ML-r2SCAN meta-GGA gives Ba2Mg7Al (P-4m2) a plasma frequency of 3.8 eV.
ML-r2SCAN+rVV10 predicts that Au(111) on B-ended AlB2(0001) (aluminium diboride structure) (remark: this method failed a lab check) has a work of separation of 2.3 J/m².
ML-r2SCAN meta-GGA predicts that BiHfCl7 (Pmc2_1) has a formation energy of -1.7 eV per atom.
ML-r2SCAN+rVV10 with HSE06 band edges predicts that Pt3Sn(111) on Ti-ended CaTiO3(010) (orthorhombic perovskite structure) has an electron barrier of 0.9 eV.
ML-r2SCAN meta-GGA gives PrCo5Ge3 (Cmcm) a formation energy of -0.3 eV per atom.
ML-r2SCAN meta-GGA gives the (101) facet of Gd3Ti2SiN3O6 (P-1) a surface energy of 1.2 J/m².
ML-r2SCAN meta-GGA gives the (100) facet of GeVO(PO4) (Pna2_1) an ionization energy of 5.1 eV.
ML-r2SCAN+U gives Zn2GaAl3O8 (R-3m) (300 K) an isotopically pure lattice thermal conductivity of 26 W/(m K).
ML-vdW-DF-cx gives Nb7VN10 (P-62m) a formation energy of -1.2 eV per atom.
ML-r2SCAN with HSE06 band edges gives a Ge-on-Zn antisite (Ge_Zn) in ZnGeO2 (Pca2_1) (in the growth regime where the defect forms most readily) (remark: further charges may be stable) a formation energy with Fermi level in mid gap of 1.2 eV.
ML-HSE06 with spin–orbit coupling predicts that Si0.625Ge0.375/Si0.15625Ge0.84375 on Ge(001) (remark: this method failed a lab check) has an electron barrier from the first layer into the second of 0.5 eV.
ML-r2SCAN meta-GGA gives Ni5Ga3 on 4H-SiC(0001) an interface energy of 1.4 J/m².